At the ML-r2SCAN meta-GGA level, Sc2GeO (Cmcm) shows a bulk modulus under hydrostatic loading of 113 GPa.

At the ML-r2SCAN meta-GGA level, Sr2Al3B8Ir2Ru2 (P-3c1) shows a bulk modulus under hydrostatic loading of 161 GPa.

According to ML-r2SCAN meta-GGA, Ca3Sc29Al8Ag21Pt7 (C2) has a bulk modulus under hydrostatic loading of 87 GPa.

According to ML-r2SCAN meta-GGA, Ti4PtBi (P4/mmm) has a bulk modulus under hydrostatic loading of 113 GPa.

At the ML-r2SCAN meta-GGA level, Sc4Hf2Zr (Immm) shows a bulk modulus under hydrostatic loading of 74 GPa.

According to ML-r2SCAN meta-GGA, dysprosium dialuminide (P63/mmc) has a bulk modulus under hydrostatic loading of 84 GPa.

At the ML-r2SCAN meta-GGA level, YMg2Fe (Cm) shows a bulk modulus under hydrostatic loading of 47 GPa.

At the ML-r2SCAN meta-GGA level, SrLiF4 (I4/mcm) shows a bulk modulus under hydrostatic loading of 58 GPa.

At the ML-r²SCAN+U level, Sr4NiRe2Te12 (Imma) shows a bulk modulus under hydrostatic loading of 33 GPa.

At the ML-r2SCAN meta-GGA level, YNb2Ga4 (I4/mmm) shows a bulk modulus under hydrostatic loading of 125 GPa.

According to ML-r2SCAN meta-GGA, ScV2Rh9 (P4/mmm) has a bulk modulus under hydrostatic loading of 251 GPa.

At the ML-r2SCAN meta-GGA level, Ti12AlC6NO4 (P63mc) shows a bulk modulus under hydrostatic loading of 225 GPa.

At the ML-r2SCAN meta-GGA level, Pd2BaTe (P-6m2) shows a bulk modulus under hydrostatic loading of 61 GPa.

According to ML-r²SCAN+U, Sr4PbO6 (R-3c) has a bulk modulus under hydrostatic loading of 87 GPa.

At the ML-r2SCAN meta-GGA level, Ba12La3IN16 (P312) shows a bulk modulus under hydrostatic loading of 50 GPa.

According to ML-r2SCAN meta-GGA, BaHg2Al (P4/mmm) has a bulk modulus under hydrostatic loading of 38 GPa.

According to ML-r2SCAN meta-GGA, La3Ho3Be2Fe (Im-3) has a bulk modulus under hydrostatic loading of 39 GPa.

According to ML-r²SCAN+U, Ba4NiRe2O12 (R-3m) has a bulk modulus under hydrostatic loading of 113 GPa.

At the ML-r2SCAN meta-GGA level, NiPtTe4 (P2/m) shows a bulk modulus under hydrostatic loading of 48 GPa.

According to ML-r2SCAN meta-GGA, IrSi2Ag (P4/mmm) has a bulk modulus under hydrostatic loading of 155 GPa.

According to ML-r²SCAN+rVV10, C18H14N4O2S (P-1) has a bulk modulus under hydrostatic loading of 11 GPa.

At the ML-r2SCAN meta-GGA level, Al2AgAu4In (R-3m) shows a bulk modulus under hydrostatic loading of 110 GPa.

According to ML-r2SCAN meta-GGA, NiFe2S3 (R-3c) has a bulk modulus under hydrostatic loading of 67 GPa.

At the ML-r2SCAN meta-GGA level, MgV2Co9 (P2/m) shows a bulk modulus under hydrostatic loading of 164 GPa.

According to ML-r²SCAN+rVV10, NaThNbIn (P-1) has a bulk modulus under hydrostatic loading of 44 GPa.

At the ML-r²SCAN+rVV10 level, Ba3GeO (Pm-3m) shows a bulk modulus under hydrostatic loading of 45 GPa.

At the ML-r2SCAN meta-GGA level, Ti2NiPd9 (P4/mmm) shows a bulk modulus under hydrostatic loading of 189 GPa.

According to ML-r2SCAN meta-GGA, Ca3Ba (P63/m) has a bulk modulus under hydrostatic loading of 13 GPa.

At the ML-r2SCAN meta-GGA level, Y2Mg2IrGe6 (P4/mmm) shows a bulk modulus under hydrostatic loading of 84 GPa.

At the ML-r2SCAN meta-GGA level, HfTiMn2Si2 (P2/m) shows a bulk modulus under hydrostatic loading of 131 GPa.

According to ML-r2SCAN meta-GGA, Ag2TeS3 (Cc) has a bulk modulus under hydrostatic loading of 28 GPa.

At the ML-r2SCAN meta-GGA level, La5YCo3 (C2/m) shows a bulk modulus under hydrostatic loading of 31 GPa.